amorphous silicon magnesium tantalum oxynitride (Si0.51Mg0.41Ta0.08O1.247N0.255) / ML-HSE06 (remark: a learned potential made the glass) / predicted bandgap with tail states 4.43 eV
amorphous Si0.79Mg0.15P0.06O1.88 / ML-r2SCAN+rVV10 (remark: a learned potential made the glass) / Young's modulus (Y) 69 GPa
Mg20SiP12 [No. 204] / ML-HSE06 / heat of formation -0.65 eV per atom
β-(Al0.375Ga0.625)2O3/β-AlGaO3 heterojunction, pseudomorphic on β-Al0.5In0.5GaO3(001) / an ML model of a dielectric-dependent hybrid + SOC (remark: this method failed a lab check) / conduction band discontinuity ΔEc (positive if higher in β-AlGaO3) 0.25 eV
AgCo2Y4GeC2 [No. 75] / ML-r2SCAN, quasi-harmonic to first order / mean linear thermal expansion coefficient at 300 K from r2SCAN 8.6 ×10⁻⁶ K⁻¹
La2ZnCu [R3m] / ML-r2SCAN+rVV10 / unscreened plasma frequency 3.21 eV
Ba3SbO6 [R-3], neutral Ba vacancy, Ba-rich / ML-r2SCAN / energy of formation 7.69 eV
amorphous Se0.66S0.2Ge0.14 / ML-r2SCAN with HSE06's shift (remark: a learned potential made the glass; this method failed a lab check) / predicted optical band gap (Tauc) 1.77 eV